Estimated by a model fitted to DFT

Crystal & Theory & Remark & Work of separation [J/m2] \\
\hline
TmAu(110)/AgGaTe₂(101) interface & ML-estimated r²SCAN+rVV10 & this method failed a lab check: work of separation & 1.55 \\